Calculated results with some random noise added

Q: What does approximate HSE06 give for the 0 state of Pt interstitial in α-Al2O3 (remark: r2SCAN's barrier changed by +0.32 eV from the smaller supercell to the larger, so it may not be converged in the cell's size)?
A: The migration barrier (in all three dimensions) is 1.35 eV.